Machine-learning estimates, not calculations

β-gallium sesquioxide, C_Ga-Na_i
functional: ML-HSE06
binding energy (positive if they attract) (between neutral defects): 0.87 eV

zinc-blende boron monoarsenide, C_As-Fe_B
functional: ML-estimated HSE06
binding energy (positive if they attract) (C_As(-1) + Fe_B(+1) → C_As–Fe_B(0)): 1.19 eV

monoclinic hafnium(IV) oxide in P2_1/c, no. 14, Nb_Hf-Cu_i
functional: estimated HSE06
binding energy (positive if they attract) (Fermi level at the conduction band's bottom): 0.2 eV

α-quartz SiO2 in P3221, Sb on Si's site next to interstitial C
functional: ML-estimated HSE06
binding energy (positive if they attract) (Fermi level at mid-gap): 1.34 eV

aluminium nitride, Be_i-Li_i
functional: ML-estimated HSE06
binding energy (positive if they attract) (Be_i(+2) + Li_i(+1) → Be_i–Li_i(+3)): -0.89 eV

HfZrO4 in Pc, C on O's site next to In on Zr's site, an ordered alloy
functional: surrogate HSE06
binding energy (positive if they attract) (Fermi level at the host's own trapped hole's level): 1.15 eV

cubic Y2O3 in Ia-3, vacancy of Y next to interstitial Ni
functional: estimated HSE06
binding energy (positive if they attract) (between neutral defects): 5.06 eV

rutile GeO2 in P42/mnm, Ga on Ge's site next to interstitial Li
functional: estimated HSE06
binding energy (positive if they attract) (Ga_Ge(-1) + Li_i(+1) → Ga_Ge–Li_i(0)): 0.53 eV

sapphire (aluminum(III) oxide), Be_Al-Fe_Al
functional: ML-HSE06
binding energy (positive if they attract) (Be_Al(-1) + Fe_Al(0) → Be_Al–Fe_Al(-1)): 0.21 eV

4H-carborundum in P6_3mc, no. 186, H_i-Li_i
functional: surrogate HSE06
binding energy (positive if they attract) (H_i(+1) + Li_i(+1) → H_i–Li_i(+2)): 0.1 eV

tetragonal SrTiO3 in I4/mcm, interstitial Cu next to interstitial Li
functional: ML-estimated HSE06
binding energy (positive if they attract) (Cu_i(+2) + Li_i(+1) → Cu_i–Li_i(+3)): 0 eV

rutile tin(IV) oxide, La_Sn-C_i
functional: ML-HSE06
binding energy (positive if they attract) (Fermi level at the conduction band's bottom): 0.76 eV

hexagonal lanthanum sesquioxide in P-3m1, no. 164, Br_O-H_i
functional: ML-HSE06
binding energy (positive if they attract) (Fermi level at the conduction band's bottom): 0.23 eV

cubic zinc monosulfide, Ag_Zn-Ti_Zn
functional: estimated HSE06
binding energy (positive if they attract) (Ag_Zn(-1) + Ti_Zn(0) → Ag_Zn–Ti_Zn(-1)): 0.11 eV

diamond-cubic Ge in Fd-3m, F on Ge's site next to Te on Ge's site
functional: ML-predicted HSE06
binding energy (positive if they attract) (Fermi level at the valence band's top): 0.63 eV

wurtzite BeO in P63mc, Mg on Be's site next to Ta on Be's site
functional: ML-estimated HSE06
binding energy (positive if they attract) (Mg_Be(0) + Ta_Be(+2) → Mg_Be–Ta_Be(+2)): 0.11 eV

zinc-blende SiGe, S_Ge-Sb_Si, alloy in an ordered configuration
functional: ML-estimated HSE06
binding energy (positive if they attract) (S_Ge(0) + Sb_Si(+1) → S_Ge–Sb_Si(+1)): 1.05 eV

gallium monophosphide, Cu_i-F_i
functional: estimated HSE06
binding energy (positive if they attract) (Fermi level at the valence band's top): -0.1 eV

gallium mononitride, As_N-Ti_Ga
functional: ML-predicted HSE06
binding energy (positive if they attract) (between neutral defects): 0.29 eV

wurtzite ZnO in P63mc, Cd on Zn's site next to Mo on Zn's site
functional: surrogate HSE06
binding energy (positive if they attract) (Cd_Zn(0) + Mo_Zn(+3) → Cd_Zn–Mo_Zn(+3)): 0.06 eV

gallium monoarsenide, F_As-I_As
functional: ML-HSE06
binding energy (positive if they attract) (F_As(0) + I_As(+2) → F_As–I_As(+2)): 0.74 eV

calcium difluoride in Fm-3m, no. 225, P_Ca-C_i
functional: ML-estimated HSE06
binding energy (positive if they attract) (P_Ca(+1) + C_i(+1) → P_Ca–C_i(+2)): 1.76 eV

cadmium(II) telluride, Ag_Cd-Si_Cd
functional: estimated HSE06
binding energy (positive if they attract) (Ag_Cd(-1) + Si_Cd(+2) → Ag_Cd–Si_Cd(+1)): 0.64 eV

2H-tungsten(IV) sulfide in P6_3/mmc, no. 194, Cl_S-Va_S
functional: surrogate HSE06
binding energy (positive if they attract) (Cl_S(0) + v_S(-1) → Cl_S–v_S(-1)): 0.5 eV